A fitted model's guesses for real and hypothetical materials

crystal	functional	interfacial energy σ [J/m^2]
AuGa2 on ZnSe(001)	ML-r2SCAN	0.58
TaMoN/ZnSe(001)	ML-r2SCAN	0.06
RhAs/β-Ga2O3(001)	ML-r2SCAN	1.62
Nb6C5/Si(100), with interfacial In	ML-r2SCAN	1.32
Zr3Ga2 on β-Ga2O3(-201)	ML-r2SCAN	-2.55
Pd2Ga on AlN(0001)	ML-r2SCAN	2.17
PdSn on AlGaAs2(110)	ML-r2SCAN	0.86
K/In2AsP(110)	ML-r2SCAN	-0.40
MgGa2/Ge(100)	ML-r2SCAN	0.57
PtGa2 on InP(001)	ML-r2SCAN	0.76
CoAl/Ge(111)	ML-r2SCAN	1.21
LuSi/CdSe(0001)	ML-r2SCAN	-1.22
Zn/Cd2SeTe(110)	ML-r2SCAN	0.46
Ta3Sn/GaSb(100)	ML-r2SCAN	0.90
NbRh3/β-Ga2O3(100)	ML-r2SCAN	1.71
CaSi/H-terminated diamond(100)	ML-r2SCAN	0.83
ScGa/InAlP2(001)	ML-r2SCAN	-0.76
ScPd2Ga/InP(100)	ML-r2SCAN	0.23
Nb4N5/Si(111), with interfacial Sn	ML-r2SCAN	1.39
Ti5Si3 on BeTe(110)	ML-r2SCAN	1.01
Ca/AlN(0001)	ML-r2SCAN	1.14
AuZn on 4H-SiC(000-1)	ML-r2SCAN	1.66
HfH2/AlSb(110)	ML-r2SCAN	1.11
ZrRu/6H-SiC(000-1)	ML-r2SCAN	1.96
PdSn/In2AsP(110)	ML-r2SCAN	0.71
Hf5Ge3/InGaP2(001)	ML-r2SCAN	-0.10
Ho on ZnS(110)	ML-r2SCAN	-4.30
SrVO3/GaP(100)	ML-r2SCAN	-0.12
Pb/AlGaSb2(110)	ML-r2SCAN	0.47
AuSn/Ga2AsP(110)	ML-r2SCAN	0.71
Ni3B on 4H-SiC(0001)	ML-r2SCAN	1.46
LaGa2/InP(110)	ML-r2SCAN	-0.08